Estimated by a model fitted to DFT

P42/mnm RuO2(110) on Im-3m Ir3Ge7(100) / ML-estimated r²SCAN+rVV10 / work of separation: 2.2 J/m²
TaGe2 (10-10) grown on ZnGeAs2 (110) / ML-estimated r²SCAN+rVV10 (remark: this method failed a lab check: work of separation) / work of separation: 1.6 J/m²
ScPt3 (111) grown on CaPdF6 (01-12) / ML-estimated r²SCAN+rVV10 (remark: this method failed a lab check: work of separation) / work of separation: 2.6 J/m²
body-centered cubic W (111) grown on BeF2 (10-10) / ML-estimated r²SCAN+rVV10 (remark: this method failed a lab check: work of separation) / work of separation: 0.8 J/m²
TiO (001) grown on FeAl6 (001) / ML-estimated r²SCAN+rVV10 / work of separation: 2.1 J/m²
film of Ag (001) on rock salt-type VC (110) / ML-estimated r²SCAN+rVV10 (remark: this method has passed no lab check, and failed one on pairs that react) / work of separation: 2.5 J/m²
β-Co (111) grown on Ni5Ge3 (100) / ML-estimated r²SCAN+rVV10 / work of separation: 3.5 J/m²
P4/mmm TiAl(110) on Fm-3m Pt(111) / ML-estimated r²SCAN+rVV10 / work of separation: 5.3 J/m²
SrGa4O7 (100) grown on SrMg2N2 (10-11) / ML-estimated r²SCAN+rVV10 / work of separation: 2 J/m²
NbRu (101) grown on MgTa2O6 (100) / ML-estimated r²SCAN+rVV10 (remark: this method failed a lab check: work of separation) / work of separation: 2.6 J/m²
HfTe5 (010) grown on Rh (111) / ML-estimated r²SCAN+rVV10 / work of separation: 1.3 J/m²
CoSi (100) grown on CoAl (100) / ML-estimated r²SCAN+rVV10 / work of separation: 4.9 J/m²
Cu (100) grown on Zr2Se (100) / ML-estimated r²SCAN+rVV10 / work of separation: 2.1 J/m²
TaC (100) grown on IrAs3 (110) / ML-estimated r²SCAN+rVV10 (remark: this method failed a lab check: work of separation) / work of separation: 1.7 J/m²
P6/mmm TiB2(0001) on Pm-3m PrB6(111) / ML-estimated r²SCAN+rVV10 / work of separation: 4.3 J/m²
film of Pt (111) on B-terminated aluminium diboride-type HfB2 (0001) / ML-estimated r²SCAN+rVV10 (remark: this method has passed no lab check, and failed one on pairs that react) / work of separation: 4.5 J/m²